These calculated values have been blurred a little, so none is exact

{"compound": "α-aluminum oxide", "system": "Zn-H pair (Zn_Al–Hᵢ)", "method": "approximate hybrid DFT (HSE06)", "binding energy for E_F = E_v + E_g/2 (> 0 is attractive) [eV]": 0.9}